Compound; Space group; Method; Remark; Result
GaAs0.3125Sb0.6875/In0.8125Ga0.1875As0.5Sb0.5 on GaSb(001); -; ML-HSE06 + SOC; this method failed a lab check; CBO (second layer relative to the first layer) -0.25 eV
film of tetragonal ZrS(001) on c-BN(100); -; ML-r2SCAN+rVV10; this method failed a lab check; ideal work of separation 1.63 J m-2
GaSb₀.₁₈₇₅As₀.₈₁₂₅/AlAs heterojunction, strained to InAs (001); -; ML-HSE06 + SOC; this method failed a lab check; CBO (second layer relative to the first layer) 0.52 eV
tetragonal RuSrZn₃; I4̄, No. 82; ML-r²SCAN; -; estimated energy band gap 0.00 eV
Pm-3m BaMoO3(111) on P63/mmc InGaO3(0001); -; ML-r2SCAN+rVV10 with HSE06 band edges; this method failed a lab check; Ec − EF at the interface -0.38 eV
GaSb/Al₀.₆₈₇₅Ga₀.₃₁₂₅As₀.₂₅Sb₀.₇₅ heterojunction, strained to In₀.₅₆₂₅Ga₀.₄₃₇₅As (110); -; ML-HSE06 + SOC; this method failed a lab check; VBO (first layer relative to the second layer) 0.53 eV
orthorhombic Sc₂Se₃(001) covered by cubic LiCl(100); -; ML-r2SCAN+rVV10 with HSE06 band edges; -; VBO (film relative to the substrate) -3.22 eV
orthorhombic AsBSi; Imm2, No. 44; ML-HSE06; -; estimated energy band gap 0.94 eV